Surrogate-model predictions

crystal	symmetry	case	method	binding energy with pair and constituents neutral [eV]
InGaZnO4	P2/m	missing O atom beside Ti in place of one In atom, an ordered alloy	surrogate HSE06	-0.25